Surrogate-model predictions

Compound; Method; Remark; Work of separation [J/m²]
titanium(0001) on top of magnesium ditelluride (100); ML-r2SCAN+rVV10; this method failed a lab check: work of separation; 2.48
cobalt aluminide (110) in contact with Ti-terminated pentatitanium trisilicide (0001); ML-r2SCAN+rVV10; this method has passed no lab check, and failed one on pairs that react; 3.12
Ti2AlC(0001) on top of tantalum diboride (10-12); ML-r2SCAN+rVV10; -; 4.28
Gd2BiO2(001) on top of bismuth oxyselenide (112); ML-r2SCAN+rVV10; this method failed a lab check: work of separation; 2.36
molybdenum diphosphide (010) on top of magnesium iodide (01-11); ML-r2SCAN+rVV10; this method failed a lab check: work of separation; 0.28
C2/c Pd5B2(100) on Pna21 ZnSiN2(010); ML-r2SCAN+rVV10; this method failed a lab check: work of separation; 2.16
nickel subsulfide (21-31) on top of MgAu(111); ML-r2SCAN+rVV10; -; 1.44
strontium sulfide (100) on top of lead fluoride (111); ML-r2SCAN+rVV10; -; 0.63
potassium aurate (010) on top of cesium chloride (100); ML-r2SCAN+rVV10; -; 0.38
R-3 YI3(0001) on Cmce FeSi2(110); ML-r2SCAN+rVV10; -; 0.36
aluminum antimonide (110) on top of BaMg2Bi2(0001); ML-r2SCAN+rVV10; -; 0.65
P63/mmc NiSb(10-10) on Cmcm ScGe(001); ML-r2SCAN+rVV10; -; 1.45
YNiBi(110) on top of ruthenium diantimonide (110); ML-r2SCAN+rVV10; -; 1.7
PrCd(100) on top of niobium ditelluride (20-1); ML-r2SCAN+rVV10; -; 1.86
Fm-3m Pd(100) on P-6m2 WC(10-10); ML-r2SCAN+rVV10; -; 4.24
Nb5B6(010) on top of Cd2GeAs4(001); ML-r2SCAN+rVV10; this method failed a lab check: work of separation; 2.58